ML-r2SCAN+rVV10 predicts that the YLF(112)/cadmium(0001) interface (remark: this method failed a lab check) has a work of separation of 0.31 J/m².

ML-r2SCAN+rVV10 with HSE06 band edges gives TiAl(101) on SrO(001) (rock salt structure) an electron barrier of 1.02 eV.

ML-DFT (r2SCAN) predicts that tetragonal La2Cr3In12Sn6Ru2 in P4/mmm, No. 123 has a shear modulus of 37.5 GPa.

ML-r2SCAN+U predicts that monoclinic In3Fe4CoO12 in P21/m, No. 11 has an electron effective mass of 8.0 m_e.